Approximate values from a learned model for possibly hypothetical materials.

UBa2S4 (space group Pbam, No. 55)
functional: ML-HSE
estimated minimum direct band gap: 2.37 eV

BaZnNiO3 (space group Pmc21)
functional: ML-r2SCAN+U
estimated minimum direct band gap: 2.23 eV

Pd3CuNa4F16 (space group Cmm2, No. 35)
functional: ML-HSE
estimated minimum direct band gap: 2.20 eV

Cs3SnF7 (space group Cm)
functional: ML-r²SCAN
estimated minimum direct band gap: 5.38 eV

PuBaNaS5 (space group C2/c, No. 15)
functional: ML-HSE
estimated minimum direct band gap: 1.62 eV

TiAlPN4 (space group Imma, No. 74)
functional: ML-r²SCAN
estimated minimum direct band gap: 0.69 eV

Pb2Tb2O7 (space group Fd-3m, No. 227)
functional: ML-r²SCAN
remark: 4f levels left out
estimated minimum direct band gap: 1.55 eV

UGaLaO6 (space group P-31c, No. 163)
functional: ML-HSE
estimated minimum direct band gap: 3.96 eV

CuGaS2 (copper gallium sulfide) (space group I-42d, No. 122)
functional: ML-r²SCAN
estimated minimum direct band gap: 1.23 eV

In10MgSe10S6 (space group Pnnm, No. 58)
functional: ML-r²SCAN
estimated minimum direct band gap: 0.96 eV

Hg2Ge2S5 (space group P21/c)
functional: ML-HSE
estimated minimum direct band gap: 2.60 eV

Ca2(PO4)3 (space group R-3)
functional: ML-HSE
estimated minimum direct band gap: 1.32 eV